Properties predicted by machine learning for known or invented materials (not calculations)

* Ce(001) on HfO2(100) (polar orthorhombic hafnia structure): ML-r²SCAN+rVV10 with HSE06 band edges n-type SBH 1.42 eV
* Sb(0001)/BeO(10−10) (wurtzite type): ML-r²SCAN+rVV10 with HSE06 band edges n-type SBH 5.54 eV
* Ni(001)/LaGaO3(010) (orthorhombic perovskite type): ML-r²SCAN+rVV10 with HSE06 band edges n-type SBH 2.78 eV
* Pt3Sn(111)/BeO(10−10) (wurtzite type): ML-r²SCAN+rVV10 with HSE06 band edges n-type SBH 5.75 eV
* Os(0001)/LaPO4(010) (monazite type): ML-r²SCAN+rVV10 with HSE06 band edges n-type SBH 3.80 eV
* Pb(111)/KCl(110) (rock salt type): ML-r²SCAN+rVV10 with HSE06 band edges n-type SBH 2.77 eV
* Ti(0001)/Ta2O5(110) (B-type pentoxide type): ML-r²SCAN+rVV10 with HSE06 band edges n-type SBH 0.58 eV
* Pd(001) on Li3PO4(110) (lithiophosphate structure): ML-r²SCAN+rVV10 with HSE06 band edges n-type SBH 5.02 eV
* Ir(111)/LaGaO3(100) (orthorhombic perovskite type): ML-r²SCAN+rVV10 with HSE06 band edges n-type SBH 2.50 eV
* Cu(111)/TeO2(100) (paratellurite type): ML-r²SCAN+rVV10 with HSE06 band edges n-type SBH 1.73 eV
* Be(0001)/ZrO2(001) (baddeleyite structure): ML-r²SCAN+rVV10 with HSE06 band edges n-type SBH 1.12 eV
* Ag(001)/BaF2(110) (fluorite type): ML-r²SCAN+rVV10 with HSE06 band edges n-type SBH 3.89 eV
* V(110)/In2O3(11−20) (corundum structure): ML-r²SCAN+rVV10 with HSE06 band edges n-type SBH -0.72 eV
* Bi(0001)/ZnAl2O4(001) (spinel type): ML-r²SCAN+rVV10 with HSE06 band edges n-type SBH 2.68 eV
* Co(0001)/SrF2(111) (fluorite type): ML-r²SCAN+rVV10 with HSE06 band edges n-type SBH 3.45 eV
* In(101) on Al2O3(100) (β-gallia structure): ML-r²SCAN+rVV10 with HSE06 band edges n-type SBH 2.43 eV
* Ir(001)/CaMoO4(001) (scheelite type): ML-r²SCAN+rVV10 with HSE06 band edges n-type SBH 1.10 eV
* Y(0001)/KCl(001) (rock salt type): ML-r²SCAN+rVV10 with HSE06 band edges n-type SBH 1.15 eV
* Os(0001) on Nb2O5(111) (B-type pentoxide structure): ML-r²SCAN+rVV10 with HSE06 band edges n-type SBH 0.76 eV
* Al(001)/CeO2(110) (fluorite type): ML-r²SCAN+rVV10 with HSE06 band edges n-type SBH 0.66 eV
* La(111) on LiYF4(112) (scheelite structure): ML-r²SCAN+rVV10 with HSE06 band edges n-type SBH 2.65 eV
* Rh(001)/C(111) (diamond structure): ML-r²SCAN+rVV10 with HSE06 band edges n-type SBH 4.04 eV
* Re(0001)/BaF2(111) (fluorite type): ML-r²SCAN+rVV10 with HSE06 band edges n-type SBH 3.20 eV
* Ni(111)/La2O3(0001) (A-type sesquioxide type): ML-r²SCAN+rVV10 with HSE06 band edges n-type SBH 2.14 eV